Values estimated by a neural network.

1. I4/mmm In(110) on a P3̄m1 SrMg₂Bi₂(0001) substrate: ML-r²SCAN+rVV10 shortest nearest-neighbor distance across the interface 2.96 Å
2. ordered Mg₀.₂₅Zn₀.₇₅O in Pmn2₁, orthorhombic: ML-r2SCAN meta-GGA elastic stiffness C66 40.1 GPa
3. Ca2Si4P2PtRh in R3m: ML-r2SCAN meta-GGA imaginary dielectric function ε2 (interband only) at 1 eV 14.7
4. Ag2 Au2 Sc3 in C2/m, monoclinic: ML-r2SCAN meta-GGA Fermi-level density of states g(EF) in the presence of SOC 0.573 per eV per atom